According to ML-HSE06 with spin–orbit coupling, Ge/Si0.9375Sn0.0625 on GaAs(001) (remark: this method failed a lab check) has a valence band offset (Ge relative to Si0.9375Sn0.0625) of 0.52 eV.

According to ML-HSE06 with spin–orbit coupling, the InxGa1−xAs (x = 0.3125)–InxAl1−xP (x = 0.75) heterointerface (substrate: InP(110)) (remark: this method failed a lab check) has a valence band offset (In0.3125Ga0.6875As relative to In0.75Al0.25P) of 0.57 eV.

According to ML-HSE06 with spin–orbit coupling, the InxGa1−xAs (x = 0.5)–InAs1−xPx (x = 0.4375) heterointerface (substrate: GaSb(110)) (remark: this method failed a lab check) has a valence band offset (In0.5Ga0.5As relative to InAs0.5625P0.4375) of 0.24 eV.

According to ML-HSE06 with spin–orbit coupling, the AlAs1−xSbx (x = 0.625)–AlxGa1−xSb (x = 0.6875) heterointerface (substrate: In0.1875Al0.8125Sb(001)) (remark: this method failed a lab check) has a valence band offset (AlAs0.375Sb0.625 relative to Al0.6875Ga0.3125Sb) of -0.18 eV.

At the ML-HSE06 with spin–orbit coupling level, the HgxCd1−xTe (x = 0.3125)–HgxCd1−xTe (x = 0.0625) heterointerface (substrate: Cd0.375Mg0.625Te(001)) (remark: this method failed a lab check) shows a valence band offset (Hg0.3125Cd0.6875Te relative to Hg0.0625Cd0.9375Te) of 0.13 eV.

According to ML-HSE06 with spin–orbit coupling, the Si–ZnxMg1−xSe (x = 0.8125) heterointerface (substrate: AlP0.5Sb0.5(001)) (remark: this method failed a lab check) has a valence band offset (Si relative to Zn0.8125Mg0.1875Se) of 0.99 eV.

According to ML-HSE06 with spin–orbit coupling, the ZnSe–InxAl1−xAs (x = 0.0625) heterointerface (substrate: Hg0.3125Mg0.6875S(001)) (remark: this method failed a lab check) has a valence band offset (ZnSe relative to In0.0625Al0.9375As) of -0.47 eV.

At the ML-HSE06 with spin–orbit coupling level, the GaSb–InAs1−xPx (x = 0.375) heterointerface (substrate: InAs0.25P0.75(110)) (remark: this method failed a lab check) shows a valence band offset (GaSb relative to InAs0.625P0.375) of 0.89 eV.